Compound, Symmetry, Functional, Remark, Result
SrGa4S7, "Pmn21, #31", ML-r²SCAN, without LO-TO splitting, maximum zone-center phonon frequency (no LO-TO splitting) 418 cm^-1
Ti8Mn12Ga5, Pmmm, ML-r²SCAN, -, K0 89 GPa
face-centered cubic Ag(100) on top of cubic ZnSe(110), -, ML-r²SCAN+rVV10 with HSE06 band edges, this method failed a lab check, electron barrier height 1.0 eV
RaSb2O4, "P6322, #182", ML-r²SCAN+rVV10, -, heat of formation -2.0 eV per atom
Ga7Rh8TiF48, "R-3, #148", ML-r²SCAN, -, hole effective mass 26 m_e
Nb3Cr3CoO16, "P3, #143", ML-r²SCAN+U, -, K0 61 GPa
Mn2Sb3O5I3, "P-1, #2", ML-r²SCAN+U, -, G 10 GPa
C3Mn on amorphous Al2O3, -, ML-r²SCAN, a learned potential made the glass; this method failed a lab check, "effective gate work function φm,eff 4.2 eV"